Surrogate-model predictions

- hexagonal GaN, W at a Ga site beside W on the Ga site: surrogate HSE06 (remark: shallow levels aren't counted) position of the +4/+3 level above the VBM 0.99 eV
- β-Ga2O3 in C2/m, complex of Ag replacing a Ga atom and N at an O site: estimated HSE06 (remark: shallow levels aren't counted) +3/+2 thermodynamic level (from VBM) 1.17 eV
- C in Fd-3m, S on C's site next to interstitial N: surrogate HSE06 (remark: shallow levels aren't counted) position of the 0/-1 level above the VBM 4.62 eV
- monoclinic ZrO2 in P21/c, In on Zr's site next to Y on Zr's site: ML-estimated HSE06 (remark: shallow levels aren't counted) transition level for 0/-2 relative to the VBM 1.17 eV
- wurtzite AlN, Hf_Al-Be_i pair: ML-HSE06 (remark: shallow levels aren't counted) E(0/-1) − E_VBM 5.28 eV
- polar orthorhombic HfO2, Sc_Hf substitution paired with a Mn atom at an interstitial site: ML-estimated HSE06 (remark: shallow levels aren't counted) ε(-1/-2) referenced to the valence band edge 4.78 eV
- cubic Sc2O3 in Ia-3, Zr occupying one Sc site with Ag on the Sc sublattice as its nearest neighbour: ML-HSE06 (remark: shallow levels aren't counted) ε(+1/0) above the valence band maximum 1.16 eV
- zinc-blende GaSb, Mo substituting for Ga paired with Cl at a site normally held by Sb at nearest-neighbour distance: ML-predicted HSE06 (remark: shallow levels aren't counted) transition level for +1/0 relative to the VBM 0.54 eV
- zinc-blende GaAs, single S atom replacing As adjacent to interstitial Li: estimated HSE06 (remark: shallow levels aren't counted) position of the +2/0 level above the VBM 1.14 eV
- beta-Si3N4, Mn substituting for Si and the Ag-on-Si substitution on neighbouring sites: ML-predicted HSE06 (remark: shallow levels aren't counted) ε(-3/-4) − E_V 4.1 eV
- zircon, ZrSiO4, nearest-neighbour pair of a single K interstitial and the P_O substitutional defect: ML-predicted HSE06 (remark: shallow levels aren't counted) thermodynamic charge transition level (+2/0) from the valence band 2.54 eV
- ceria (CeO2), Ta_Ce-Y_Ce pair: ML-predicted HSE06 (remark: shallow levels aren't counted) transition level above valence band (+1/0) 0.72 eV
- bulk 2H-WSe2, Cl atom occupying a Se site paired with Te at a Se site: surrogate HSE06 (remark: shallow levels aren't counted) ε(+1/0) referenced to the valence band edge 1.29 eV
- zinc-blende ZnS, H_i-K_i pair: ML-predicted HSE06 (remark: shallow levels aren't counted) transition level above valence band (+2/0) 1.63 eV
- c-Si, B_Si-Pd_Si complex: ML-estimated HSE06 (remark: shallow levels aren't counted) 0/-1 ionization level above the VBM 0.7 eV
- orthorhombic Si2N2O, first-neighbour pair formed by F on the N sublattice and As on the Si sublattice: ML-estimated HSE06 (remark: shallow levels aren't counted) transition level above valence band (-1/-3) 6.02 eV
- HfSiO4 in I41/amd, first-neighbour pair formed by the Na-on-Hf substitution and substitutional Mg on the Si site: ML-predicted HSE06 (remark: shallow levels aren't counted) transition level above valence band (-3/-4) 2.67 eV
- 2H-WS2, Cd_W-N_S pair: surrogate HSE06 (remark: shallow levels aren't counted) -2/-3 thermodynamic level (from VBM) 1.31 eV
- HfZrO4 in Pc, complex of Fe occupying one Hf site and N on the O sublattice at nearest-neighbour separation, an ordered alloy: ML-HSE06 (remark: shallow levels aren't counted) -2/-3 level relative to the VBM 3.63 eV
- c-In2O3, F_O-O_i pair: ML-estimated HSE06 (remark: shallow levels aren't counted) +2/+1 charge-state transition energy above the VBM 0.48 eV
- bixbyite Y2O3, nearest-neighbour configuration of K at an interstitial site and a single As atom replacing O: surrogate HSE06 (remark: shallow levels aren't counted) 0/-2 thermodynamic level (from VBM) 5.6 eV
- wurtzite ZnO, complex of phosphorus substituting for oxygen and a zinc interstitial: estimated HSE06 (remark: shallow levels aren't counted) transition level above valence band (+2/+1) 0.45 eV
- rhombohedral LaAlO3, 1NN complex of a single Ge atom replacing Al with Mo substituting for Al: surrogate HSE06 (remark: shallow levels aren't counted) ε(+4/+3) referenced to the valence band edge 2.22 eV
- quartz (SiO2) in P3221, complex of Zn at a site normally held by Si and substitutional Zr on the Si site at nearest-neighbour separation: ML-HSE06 (remark: shallow levels aren't counted) ε(-1/-2) above the valence band maximum 3.1 eV
- bulk hexagonal BN, Cl on N's site next to Se on N's site: ML-estimated HSE06 (remark: shallow levels aren't counted) +3/+2 level relative to the VBM 2.6 eV
- SiGe, ordered as zinc blende (the real alloy is random), H at an interstitial site and Na at a site normally held by Si on neighbouring sites: ML-predicted HSE06 (remark: shallow levels aren't counted) ε(0/-1) − E_V 0.47 eV
- InGaZnO4 in P2/m, Ba on Ga's site next to Se on O's site, an ordered alloy: ML-estimated HSE06 (remark: shallow levels aren't counted) transition level above valence band (+3/+1) 1.07 eV
- bulk 2H-MoS2, nearest-neighbor pair of a V_S vacancy and sodium in place of one molybdenum atom: ML-predicted HSE06 (remark: shallow levels aren't counted) location of ε(0/-1) above the valence band edge 0.14 eV
- sphalerite-type CdTe, substitutional Nb on the Cd sublattice next to a vacancy on the Cd site: estimated HSE06 (remark: shallow levels aren't counted) E(+1/-1) − E_VBM 0.34 eV
- zinc-blende InP, Lu_In-P_In pair: ML-HSE06 (remark: shallow levels aren't counted) +2/+1 ionization level above the VBM 0.93 eV
- 4H-SiC, copper substituting for silicon beside substitutional chlorine on the silicon sublattice: surrogate HSE06 (remark: shallow levels aren't counted) thermodynamic 0/-1 level above the valence band 1.87 eV
- In0.5Ga0.5As, with In and Ga in alternate (001) planes (the real alloy is mostly random), Ta substituting for Ga and Si substituting for In side by side: estimated HSE06 (remark: shallow levels aren't counted) transition level above valence band (+2/+1) 0.33 eV